Learned estimates of DFT results (not first-principles results)

- SrVO3/4H-SiC(000-1): ML-r2SCAN interface energy -1.76 J/m²
- ScPt on AlGaSb2(110): ML-r2SCAN interface energy 0.36 J/m²